Values estimated by a neural network for possibly hypothetical materials (not first-principles results)

Ta₃Ti₆NbSi₂O₂₆ (I4/m) by ML-r2SCAN shifted to the HSE06 gap => n at 589 nm 2.28
MgPd₅Te₄ (C2) by ML-GGA-PBEsol => density 8.67 g/cm^3
Mg₃U₆Ti₄Zn₂Ru₁₀ (P2) by ML-r²SCAN => reflectance (λ = 450 nm) 56.5 %
ScPSe3S (P-1), Mg on Sc's site, in the growth that favours it most by ML-r2SCAN+rVV10 with HSE06 band edges (remark: further charges may be stable) => charge-state -1 formation energy (EF at the VB maximum) 1.72 eV
Sr₂ScO₃F (Pna2₁) by ML-r2SCAN shifted to the HSE06 gap => n at 589 nm 1.82
Tl₂BaGeTe₄ (Pnma) by ML-r2SCAN+rVV10 => density 6.51 g/cm^3
fresnoite-type K₂V₃O₈ by ML-r2SCAN+U => Curie-Weiss temperature θCW -1 K
Ti4NiPt3 (I4/mmm) by ML-r²SCAN => relative change in magnetic moment per unit volumetric strain, (dM/M)/(dV/V) 1.50